Estimates for ideal, clean interfaces

At the surrogate r²SCAN+rVV10 level, Ta(110) (Im3̄m) on top of PbS(111) (Fm3̄m) (remark: this method failed a lab check: work of separation) shows a work of separation of 1.6 J/m².
According to surrogate r²SCAN+rVV10, Rh₂P(110) (Fm3̄m) on top of TaN(101̄0) (P6̄m2) has a work of separation of 2.1 J/m².
At the surrogate r²SCAN+rVV10 level, Ga₂Te₅(100) (I4/m) on top of RbTmS₂(0001) (R3̄m) shows a work of separation of 0.3 J/m².
According to surrogate r²SCAN+rVV10, NbTe₂(201̄) (C2/m) on top of Sr₃P₂O₈(0001) (R3̄m) (remark: this method failed a lab check: work of separation) has a work of separation of 0.3 J/m².
According to surrogate r²SCAN+rVV10, CsHgF₃(100) (Pm3̄m) on top of KZnF₃(100) (Pm3̄m) has a work of separation of 0.8 J/m².
At the surrogate r²SCAN+rVV10 level, RuAl(110) (Pm3̄m) on top of Pd₁₆S₇(110) (I4̄3m) shows a work of separation of 3.3 J/m².
At the surrogate r²SCAN+rVV10 level, the Ce(001)/rock salt-type MgO(110) interface (remark: this method failed a lab check: a work of adhesion's change between two substrates) shows a work of separation of 2.2 J/m².
According to surrogate r²SCAN+rVV10, Gd₂BiO₂(103) (I4/mmm) on top of La₂BiO₂(103) (I4/mmm) has a work of separation of 1.7 J/m².
According to surrogate r²SCAN+rVV10, In(001) (I4/mmm) on top of VB₂(101̄2) (P6/mmm) has a work of separation of 2.5 J/m².
According to surrogate r²SCAN+rVV10, Pm-3m PdCu3(100) on Fm-3m Pb(100) has a work of separation of 2.2 J/m².
According to surrogate r²SCAN+rVV10, LiPd(101̄1) (P6̄m2) on top of Mo₂GaC(101̄2) (P6₃/mmc) has a work of separation of 2.5 J/m².
At the surrogate r²SCAN+rVV10 level, Fe(100) (Im3̄m) on top of TiAl₃(001) (I4/mmm) shows a work of separation of 4.3 J/m².
At the surrogate r²SCAN+rVV10 level, Pt3Sn(111) on OsO2(110) (rutile structure) (remark: this method has passed no lab check, and failed one on pairs that react) shows a work of separation of 2.1 J/m².
According to surrogate r²SCAN+rVV10, CoAl(110) (Pm3̄m) on top of BeTe(110) (F4̄3m) (remark: this method failed a lab check: work of separation) has a work of separation of 1.4 J/m².
According to surrogate r²SCAN+rVV10, Pt(110) (Fm3̄m) on top of SiO₂(011̄1) (P3₂21) (remark: this method failed a lab check: work of separation) has a work of separation of 1.4 J/m².
At the surrogate r²SCAN+rVV10 level, LaGaO₃(100) (Pnma) on top of YF₃(010) (Pnma) shows a work of separation of 1.3 J/m².
According to surrogate r²SCAN+rVV10, CuSe₂(010) (Pnnm) on top of Zr₂Ni(211) (I4/mcm) has a work of separation of 4.2 J/m².
According to surrogate r²SCAN+rVV10, Pnma IrGe(101) on Pnma PdSi(011) has a work of separation of 2.7 J/m².
According to surrogate r²SCAN+rVV10, Ni(001) on MoB(112) (α-MoB structure) (remark: this method has passed no lab check, and failed one on pairs that react) has a work of separation of 4.7 J/m².
At the surrogate r²SCAN+rVV10 level, Er(0001) (P6₃/mmc) on top of MoB(001) (I4₁/amd) shows a work of separation of 3.8 J/m².
According to surrogate r²SCAN+rVV10, NbP(101) (I4₁md) on top of Co₂FeAl(110) (Fm3̄m) has a work of separation of 3.5 J/m².
At the surrogate r²SCAN+rVV10 level, Fm-3m Li2S(111) on P63/mmc WSe2(0001) shows a work of separation of 0.3 J/m².
According to surrogate r²SCAN+rVV10, TiPtGe(100) (F4̄3m) on top of Na₃P(0001) (P6₃/mmc) has a work of separation of 1.4 J/m².
At the surrogate r²SCAN+rVV10 level, NbC(100) (Fm3̄m) on top of LaAlO₃(110) (Pm3̄m) (remark: this method failed a lab check: work of separation) shows a work of separation of 1.3 J/m².
At the surrogate r²SCAN+rVV10 level, Zr₅Te₄(100) (I4/m) on top of BaMg₂P₂(0001) (P3̄m1) (remark: this method failed a lab check: work of separation) shows a work of separation of 0.4 J/m².
According to surrogate r²SCAN+rVV10, TiAl(101) (P4/mmm) on top of TiSi(110) (Pnma) has a work of separation of 3 J/m².
According to surrogate r²SCAN+rVV10, the Zn(0001)/anti-rutile-type Ti₂N(110) interface (remark: this method has passed no lab check, and failed one on pairs that react) has a work of separation of 2.8 J/m².
According to surrogate r²SCAN+rVV10, P63/mmc NiAs(10-11) on F-43m BeS(110) (remark: this method failed a lab check: work of separation) has a work of separation of 0.8 J/m².
At the surrogate r²SCAN+rVV10 level, Ni₃Si(110) (Pm3̄m) on top of MgAg(110) (Pm3̄m) shows a work of separation of 3.4 J/m².
According to surrogate r²SCAN+rVV10, Fd-3m LiGa(111) on P63mc MoN(11-20) has a work of separation of 2.3 J/m².
At the surrogate r²SCAN+rVV10 level, P42/mnm RuO2(100) on P-4m2 InGaSb2(100) [zincblende (110)] (remark: this method failed a lab check: work of separation) shows a work of separation of 1.3 J/m².
At the surrogate r²SCAN+rVV10 level, CrB₄(101) (Pnnm) on top of NdCd(100) (Pm3̄m) shows a work of separation of 3.8 J/m².